MgSeFe4·5H2O (P-1)
functional: ML-r2SCAN+U+rVV10
electron effective mass: 1.91 m₀

HfMg₂Mo₂O₄Se₈Sn (P1̄, no. 2)
functional: ML-DFT (r2SCAN)
electron effective mass: 0.76 m₀

O₃Se (Pnma, no. 62)
functional: ML-DFT (r2SCAN)
electron effective mass: 0.60 m₀

YSc6H3S9 (P21)
functional: ML-r2SCAN+rVV10
electron effective mass: 1.37 m₀

Ca₂O₃Ra (P3̄m1, no. 164)
functional: ML-DFT (r2SCAN)
electron effective mass: 0.54 m₀

CaCd₄F₁₀ (R3̄m, no. 166)
functional: ML-DFT (r2SCAN)
electron effective mass: 0.47 m₀

CdCl₂PtSe₂ (P3̄m1, no. 164)
functional: ML-r2SCAN+rVV10, without spin-orbit coupling
electron effective mass: 0.59 m₀

La₂O₆Zn₃ (Pnnm, no. 58)
functional: ML-r2SCAN+rVV10, without spin-orbit coupling, over all directions
electron effective mass: 0.45 m₀

Ca₅In₂Sb₆ (Pbam, no. 55)
functional: ML-r2SCAN+rVV10
electron effective mass: 0.28 m₀

Ga5As3S3 (Imma)
functional: ML-r2SCAN+rVV10
electron effective mass: 0.170 m₀

Cl₃F₆Sb (Cmce, no. 64)
functional: ML-r2SCAN+rVV10
electron effective mass: 2.62 m₀

Al₆CdRa₃S₁₄Zn (Cccm, no. 66)
functional: ML-r2SCAN+rVV10
electron effective mass: 0.46 m₀